Machine-learning estimates, not calculations

formula; space group; system; functional; migration barrier [eV]
monoclinic ZrO2; -; Cr_i diffusion, q=0; ML-estimated r2SCAN; 2.48
wurtzite BeO; -; diffusion of Be-site Y via Be vacancies, q=-1; ML-predicted HSE06; 2.45
InP; -; interstitial vanadium diffusion, q=+2; ML-estimated r2SCAN; 1.36
anatase TiO2; -; Cl_i diffusion, q=+3; surrogate HSE06; 1.39
Cu; -; diffusion of Cu-site Zn via Cu vacancies; ML-predicted r2SCAN; 0.82
rock-salt TaC; -; diffusion of C-site Lu via C vacancies; estimated r2SCAN; 4.21
monoclinic HfO2; -; diffusion of Hf-site Y via Hf vacancies, q=-5; ML-predicted r2SCAN; 2.66
Si; Fd-3m; Br migration by the interstitial mechanism, diamond-cubic, charge -1; estimated r2SCAN; 1.08
ZnTe; F-43m; Mn migration by the interstitial mechanism, zinc-blende, charge +2; estimated r2SCAN; 0.61
GeO2; P3121; Co migration by the interstitial mechanism, α-quartz, charge +1; surrogate r2SCAN; 0.32
CoSi2; Fm-3m; He migration by the interstitial mechanism, fluorite-type; estimated r2SCAN; 0.32
corundum Al2O3; -; diffusion of Al-site W via Al vacancies, q=0; ML-r2SCAN; 2.95